Estimates from a network trained on simulations for possibly hypothetical materials (not simulated directly):

Q: What does ML-r2SCAN+U give for Ni2MnF6 (P-31m)?
A: The magnon bandwidth is 16.8 meV.

Q: What does ML-r²SCAN give for Cu1 O2 Sr2 Te2 Zn1 (P3m1)?
A: The widest phonon gap is 109 cm-1.

Task: estimate the ML-r²SCAN result for Ag1 Ho1 Se2 (I4$_{1}$md).
Answer: bulk over shear modulus 2.26

Q: What does ML-r²SCAN give for Lu1 Ni1 P2 Pd1 (I$\bar{4}$m2)?
A: The elastic constant (C66) is 45.5 GPa.

Task: estimate the ML-r²SCAN result for Ag3 Fe2 Ga1 O6 (Aea2).
Answer: longitudinal sound speed 5.42 km/s

Q: What does ML-r²SCAN give for Au2 Ca5 Rh1 Ti8 (I4/mcm)?
A: The volume is 22.7 Å³ per atom.

Task: estimate the ML-r2SCAN+U+rVV10 result for Br9 Cs3 Mg2 (P6$_{3}$/mmc).
Answer: Poisson ratio 0.296

Q: What does ML-r²SCAN give for Ge1 Sc6 (P$\bar{3}$1m)?
A: The elastic constant (C11) is 112 GPa.

Task: estimate the ML-r2SCAN+rVV10 result for As1 Se3 Si1 (P$\bar{6}$2m) (T/K = 300).
Answer: frequency below which heat is carried (90%) 113 cm-1

Q: What does ML-r²SCAN give for Ba3 Cd1 Ir2 O9 (P6$_{3}$/mmc)?
A: The estimated gap slope with log volume is 0.19 eV.

Q: What does ML-r²SCAN give for Cr1 Fe1 Ir2 W2 Zr2 (P$\bar{4}$m2)?
A: The least unscreened plasma energy over polarisations is 3.04 eV.

Q: What does ML-HSE give for Cu2 Ge1 P2 (C2/m)?
A: The estimated band gap with spin-orbit coupling is 0.06 eV.

Q: What does ML-r²SCAN give for C2 Pb1 Si1 (R3m)?
A: The density is 7.60 g/cm³.

Task: estimate the ML-r²SCAN result for Hg2MgGeS4 (I-4).
Answer: estimated least direct gap slope with log volume -1.73 eV

Task: estimate the ML-HSE result for Si on Al's site in Ba3Al2F12 (Pnnm) (remark: further charges may be stable).
Answer: transition level below conduction band (+1/0) 2.01 eV

Q: What does ML-r2SCAN+rVV10 shifted to the HSE06 gap give for Cs1 K1 Te1 (Pnma)?
A: The refractive index at 589 nm is 2.12.